ML-r2SCAN+rVV10 predicts that Ti₅ON₄(3 1 0) (#87) has a work function of 2.71 eV.